Surrogate-model predictions

ML-predicted r²SCAN+rVV10 gives Fe3O4 (100) [Fd-3m] with a PaN (111) [Fm-3m] overlayer an interfacial work of separation of 3.6 J m⁻².
ML-predicted r²SCAN+rVV10 gives Sr4P2O (101) [I4/mmm] with a TmAu (111) [Pm-3m] overlayer (remark: this method failed a lab check: work of separation) an interfacial work of separation of 1.6 J m⁻².
ML-predicted r²SCAN+rVV10 gives Na2PtO2 (010) [Immm] with an InSb (100) [F-43m] overlayer an interfacial work of separation of 0.8 J m⁻².
ML-predicted r²SCAN+rVV10 gives P21212 Pd7Se4(010) on P4/mbm Hf3Si2(100) an interfacial work of separation of 4 J m⁻².
ML-predicted r²SCAN+rVV10 predicts that PtTe2 (0001) [P-3m1] with a TaNi3 (001) [Pmmn] overlayer has an interfacial work of separation of 1.9 J m⁻².
ML-predicted r²SCAN+rVV10 predicts that ZrIr3 (100) [Pm-3m] with an Ag (100) [Fm-3m] overlayer has an interfacial work of separation of 3.8 J m⁻².
ML-predicted r²SCAN+rVV10 predicts that LaRu2 (100) [Fd-3m] with a Ni3Sn4 (100) [C2/m] overlayer has an interfacial work of separation of 3 J m⁻².
ML-predicted r²SCAN+rVV10 predicts that Ba3MgNb2O9 (01-11) [P-3m1] with a Ca (100) [Fm-3m] overlayer (remark: this method failed a lab check: work of separation) has an interfacial work of separation of 2.4 J m⁻².